crystal & space group & case & theory & result \\
\hline
(010)-oriented TaAu surface & No. 63 & - & ML-DFT (PBEsol) & work function Φ 4.81 eV \\
K2Mg2SeS2 & No. 12 & - & ML-DFT (r2SCAN) & electron effective mass 0.32 m₀ \\
Hf15MoO32 & No. 1 & - & ML-DFT (r2SCAN) & incompressibility 218 GPa \\
Ba2MgUO6 & Fm-3m & (110) surface, from the bulk band edges & ML-DFT (r2SCAN) & IP 6.21 eV \\